Compound & Symmetry & Case & Method & Remark & Result \\
\hline
ZrW2O8 & P213 & Mn on Zr's site, in the growth that favours it most & ML-r2SCAN with HSE06 band edges & further charges may be stable & E$_{form}$ (E$_F$ at midgap) 1.18 eV \\
RbAg & Pm$\bar{3}$m & - & ML-r²SCAN & - & predicted VBM–CBM gap 0.00 eV \\
MgGe$_3$SbAs$_4$P & P2$_1$/c & - & ML-r2SCAN+rVV10, without spin-orbit coupling, averaged at 300 K, over all directions & - & mean hole effective mass m$_h$* 0.50 m_e \\
CdBi$_2$O$_4$ & P4$_2$/mbc & (110) slab & ML-r²SCAN & - & surface energy 0.36 J/m² \\
Y$_2$TiO$_5$ & Pnma & (210) slab & ML-r2SCAN+U & - & E$_{vac}$ − E$_{VBM}$ 6.49 eV \\
Y$_9$Sc$_6$Al$_4$Pt$_3$Au$_{14}$ & P4/mmm & (001) slab & ML-r2SCAN+rVV10 & - & E$_{vac}$ − E$_F$ 3.97 eV \\
rhombohedral KLaTe$_2$(10$\bar{1}$4) on cubic Ca$_3$BiN(100) & - & - & ML-r2SCAN+rVV10 with HSE06 band edges & - & VBM of KLaTe$_2$ relative to Ca$_3$BiN -1.95 eV \\
FrAgWO$_4$ & P$\bar{1}$ & - & ML-r²SCAN & without LO-TO splitting & maximum zone-center phonon frequency (no LO-TO splitting) 930 cm^-1 \\
Ca2Mn9O13 & C2/m & - & ML-r2SCAN+U & - & modulus of elasticity in shear 63 GPa \\
Ni$_2$MnSe$_4$ & C2/m & (131) slab & ML-r²SCAN & - & E$_{vac}$ − E$_F$ 5.32 eV \\
TlH$_2$AsO$_4$ & I$\bar{4}$2d & - & ML-r²SCAN & - & static relative permittivity 12.1 \\
Al$_5$BiP$_4$ & Amm2 & (001) slab & ML-r2SCAN+rVV10 & - & surface energy 0.88 J/m² \\
Sr$_7$Hf(BO$_3$)$_6$ & R$\bar{3}$ & Sn interstitial, in the growth regime where the defect forms most readily & ML-r2SCAN with HSE06 band edges & further charges may be stable & E$_{form}$ (E$_F$ at midgap) 3.44 eV \\
amorphous Sn66Ge17Zn11Al6 oxide & - & - & ML-r²SCAN & a learned potential made the glass & ε(0) 13.5 \\
SrZnZr2N4 & Cmcm & - & ML-r²SCAN & - & modulus of elasticity in shear 102 GPa \\
a-Ge–Te–Se (18 at.% Ge, 45 at.% Te and 37 at.% Se) & - & - & ML-r2SCAN+rVV10 & a learned potential made the glass & mass density ρ$_m$ 4.93 g cm⁻³ \\
amorphous Fe51K40P9 oxide & - & - & ML-r2SCAN+rVV10 & a learned potential made the glass & formation energy E$_f$ -2.17 eV atom⁻¹ \\
Ag$_2$SbPSeS$_3$ & P1 & - & ML-r²SCAN & - & m$_h$ 0.89 m_e \\
I4/mcm Fe2B(101) on Fm-3m Cs2GeF6(111) & - & - & ML-r2SCAN+rVV10 with HSE06 band edges & this method failed a lab check & Φ$_{Bn}$ 1.86 eV \\
a-Ge–As–Te (19 at.% Ge, 24 at.% As and 57 at.% Te) & - & - & ML-r2SCAN+rVV10 & a learned potential made the glass & E-modulus 20.6 GPa \\
amorphous La65Zr17Hf14Ti4 oxide & - & - & ML-r2SCAN with HSE06's shift & a learned potential made the glass; this method failed a lab check & predicted optical band gap E$_g$ from the Tauc plot 4.94 eV \\
Cs2NaLi3As2 & Pm & Cs vacancy & ML-HSE & further charges may be stable & charge-state transition level (0/+1) referenced to the VBM 0.07 eV \\
PbSn7O15 & P-1 & - & ML-r²SCAN & - & modulus of elasticity in shear 77 GPa \\
a-NbGaTaTiO$_x$ (Nb:Ga:Ta:Ti = 77:7:8:8) & - & - & ML-r2SCAN+rVV10 & a learned potential made the glass & mass density ρ$_m$ 4.44 g cm⁻³ \\